Machine-learning estimates, not calculations

ML-estimated HSE06 run on hexagonal GaN, hydrogen interstitial paired with interstitial potassium finished: binding energy for H_i(+1) + K_i(+1) → H_i–K_i(+2) = -0.13 eV
estimated r2SCAN run on GaAs, Br in interstitial configuration in the +3 charge state, zinc-blende finished: rate-limiting migration barrier = 1.62 eV
ML-estimated HSE06 run on α-quartz SiO2, Fe at an interstitial site and interstitial F side by side finished: association energy for F_i(0) + Fe_i(+1) → F_i–Fe_i(+1) = 2.33 eV
estimated HSE06 run on α-Al2O3 [R-3c], extra, interstitial oxygen atom beside an Ag_Al substitution finished: stabilization energy of the pair in Ag_Al(0) + O_i(0) → Ag_Al–O_i(0) = 1.36 eV
ML-predicted HSE06 run on zinc-blende ZnTe, Ti on the Zn site paired with a Zn vacancy carrying total charge -2 finished: migration barrier = 1.41 eV
surrogate HSE06 run on diamond cubic Si [Fd-3m], single Si interstitial as a nearest neighbour of the Co_Si substitutional defect finished: fixed-charge binding energy (q = +1) = 2.4 eV
ML-predicted HSE06 run on o-HfO2 [Pca21], As on Hf's site next to La on Hf's site (remark: shallow levels aren't counted) finished: transition level above valence band (0/-2) = 3.58 eV
estimated HSE06 run on HfSiO4 [I41/amd], first-neighbour pair formed by the Ni interstitial and W occupying one Hf site (remark: shallow levels aren't counted) finished: ε(+1/0) measured down from the conduction band edge = 3.52 eV